Rough figures, taken from calculations and perturbed at random

Within approximate HSE06, one Mg atom in place of a host Hf atom and one Al atom in place of a host Hf atom on neighbouring sites in ferroelectric orthorhombic HfO2 (remark: the host may rearrange around Al_Hf–Mg_Hf(0); the host may rearrange around Mg_Hf(0)) is found to have a charge-neutral pair binding energy of 1.7 eV.